Estimates for ideal, clean interfaces

Calculations on a film of tetragonal HfH2(101) on fcc Co(100) with surrogate r2SCAN+rVV10 yield a work per unit area to separate the interface into two free surfaces of 3.54 J m-2. With surrogate r2SCAN+rVV10, we obtain for a film of tetragonal K2MgH4(001) on tetragonal BaSrTi2O6(100) [perovskite (110)] a work per unit area to separate the interface into two free surfaces of 0.43 J m-2.